Estimates, from a fitted model

# ML-estimated band gap [electron-volts]; ML-estimated thermal conductivity [W/(cm K)]
AlS is 2.6, 0.116
SiH2O3 is 8.1, 0.0325
In2Ni0.6Cu0.4As2O10 is 3.1, 0.0365
Ce0.95La0.05N is 0.9, 0.084
GaSb0.9As0.1 is 0.65, 0.121
Ni2MgO2 is 1.5, 0.125
BaTe0.4Se0.6Mo2O9 [P21] is 3.1, 0.0112
Ba4Sn3Br2O9 [P63] is 3.3, 0.0192
Sr0.06Ca0.94F2 is 11.2, 0.061
Rb2Hg2PtCl8 is 2.8, 0.00410
Li2Ga2GeSe6 is 2.6, 0.0204
Cr2Mn3Ba2S2O5 is 1.6, 0.0192
Na2Li6Si5W3O23 is 4.1, 0.0236
Mo0.69W0.31S0.33Se1.67 is 1.7, 0.203
TaMnSr2O6 is 1.7, 0.0288
MnP0.8V1.2O6 is 1.9, 0.0277
Sn0.3Ca0.7Se is 1.9, 0.0122
Ba3P3N7 is 4.1, 0.0463
Al0.8In0.2P is 2.4, 0.175
Ca0.98La0.02SnO3 is 4.6, 0.0426
Ba3GeCl2O4 is 4.9, 0.0151
SnAg2CaTe4 [#23] is 0.78, 0.00500
Ce2SeO2 [#139] is 2.3, 0.0343
CoC0.9Zr0.1N2 [#194] is 2.1, 0.091